Machine-learning estimates for possibly hypothetical materials (not calculations).

Formula	Space group	Method	Poisson ratio (ν)
tetragonal Pt1 Rh2 Sc1 Sn1	P4/nmm	ML-DFT-r2SCAN	0.353
monoclinic C2 Hf3 N4 Ta3 Zr1	C2/m	ML-DFT-r2SCAN	0.251
tetragonal Au2 Br9 Sn1	P4/mmm	ML-DFT-r2SCAN	0.294
Mg3SnGa	Cmcm	ML-DFT-r2SCAN	0.332
YbAg	Pm-3m	ML-DFT-r2SCAN	0.311
triclinic Ag1 Ca1 Te3 Y1	P-1	ML-r2SCAN+rVV10	0.284
hexagonal Ge2 Ir1 Mg4 Ru1	P-6m2	ML-DFT-r2SCAN	0.274
orthorhombic Al12 Mn6 Sc10 Zr5	Pbam	ML-DFT-r2SCAN	0.213
orthorhombic Ag2 Ba1 Ca2	Cmc2_1	ML-DFT-r2SCAN	0.340
tetragonal C1 Cr1 Sc2 Zn1	P4/mmm	ML-DFT-r2SCAN	0.195
tetragonal La2 Rh4 Sb3 Si1	P-4m2	ML-DFT-r2SCAN	0.357
cubic Al3 C1 Zr3	Fd-3m	ML-DFT-r2SCAN	0.239
Sr3CaO4	R-3c	ML-r2SCAN+U	0.233
rhombohedral Al1 C5 Fe1 Nb4 Y2	R-3m	ML-DFT-r2SCAN	0.249
triclinic ordered Al4In1.5Ga1.5Se2.5S2.5	P1	ML-DFT-r2SCAN	0.237
BaCrRuP2	I-4m2	ML-DFT-r2SCAN	0.264